Machine-learning estimates for possibly hypothetical materials:

ML-r2SCAN with hybrid band edges run on Si0.8P0.2O1.3/Si3Ge insulator-semiconductor interface (remark: a learned potential made the glass; this method failed a lab check) finished: electron barrier height = 3.5 eV
ML-r2SCAN+rVV10 with HSE06 band edges run on Fm-3m BaF2(110) on P-3m1 HfS2(0001) finished: E_v(BaF2) - E_v(HfS2) = -1.6 eV
ML-r2SCAN+rVV10 run on Bi(0001) on a NbO(110) substrate (remark: this method failed a lab check) finished: work of interfacial separation per unit area = 1.6 J m⁻²
ML-r2SCAN+rVV10 run on CsPaOSe2 [P2_1/m, no. 11] finished: effective mass of electrons = 27 m0
ML-HSE06 + SOC run on junction between Mg0.625Hg0.375Se and InP0.8125As0.1875 on a (001) InP substrate (remark: this method failed a lab check) finished: E_c(InAs0.1875P0.8125) - E_c(Hg0.375Mg0.625Se) = 0.1 eV
ML-r2SCAN+rVV10 run on AuGa15Sn8P8 [C2, no. 5] finished: estimated electronic band gap = 0.0 eV
ML-r2SCAN run on MgTi10Mn3Ir2Ru8 [P4/mmm, no. 123] finished: bulk modulus B_0 = 190 GPa
ML-r2SCAN run on Tl3Sb on amorphous ZrO2 (remark: a learned potential made the glass; this method failed a lab check) finished: gate electrode EWF = 4.0 eV